Machine-learning estimates, not calculations

[surrogate r2SCAN+rVV10] niobium(110) on top of titanium carbide (001) (remark: this method has passed no lab check, and failed one on pairs that react): interfacial cleavage energy = 3.76 J m⁻²
[surrogate r2SCAN+rVV10] cubic tantalum nitride (100) covered by vanadium diboride (10-12): work of separation (WoS) = 4.6 J m⁻²
[surrogate r2SCAN+rVV10] dimolybdenum carbide (010) covered by ruthenium aluminide (110): work of separation (WoS) = 4.47 J m⁻²
[surrogate r2SCAN+rVV10] iridium(001) on top of SnO2-ended barium stannate (001) (remark: this method failed a lab check: a work of adhesion's change between two substrates): interfacial cleavage energy = 2.37 J m⁻²
[surrogate r2SCAN+rVV10] LaCuO2(01-12) covered by molybdenum monocarbide (10-10) (remark: this method failed a lab check: work of separation): work of separation (WoS) = 1.35 J m⁻²
[surrogate r2SCAN+rVV10] SrMg(111) covered by tungsten mononitride (0001): work of separation (WoS) = 4 J m⁻²
[surrogate r2SCAN+rVV10] magnesium stannide (111) covered by niobium diboride (10-11) (remark: this method failed a lab check: work of separation): work of separation (WoS) = 1.41 J m⁻²
[surrogate r2SCAN+rVV10] rhenium(0001) covered by platinum diselenide (0001): work of separation (WoS) = 1.82 J m⁻²
[surrogate r2SCAN+rVV10] hafnium diselenide (0001) covered by palladium(100) (remark: this method failed a lab check: work of separation): work of separation (WoS) = 1.27 J m⁻²
[surrogate r2SCAN+rVV10] PtSn2(111) covered by magnesium diboride (10-11): work of separation (WoS) = 1.33 J m⁻²
[surrogate r2SCAN+rVV10] P6/mmm HfB2(0001) on I4/mcm CuAl2(110): work of separation (WoS) = 3.87 J m⁻²
[surrogate r2SCAN+rVV10] lithium(100) covered by niobium digermanide (0001): work of separation (WoS) = 1.75 J m⁻²